Estimates for ideal, clean interfaces

ML-predicted r2SCAN+rVV10 run on P21/c MoO2(100) on C2/c Pd5B2(100) finished: work of separation = 2.1 J/m²
ML-predicted r2SCAN+rVV10 run on film of Nb5N6 (0001) [P6_3/mcm] on NdZn (100) [Pm-3m] finished: work of separation = 3.1 J/m²
ML-predicted r2SCAN+rVV10 run on film of FeNi3 (111) [Pm-3m] on V6C5 (0001) [P3_112] finished: work of separation = 5.1 J/m²
ML-predicted r2SCAN+rVV10 run on film of YB2 (11-20) [P6/mmm] on Ti2N (111) [P4_2/mnm] finished: work of separation = 3.1 J/m²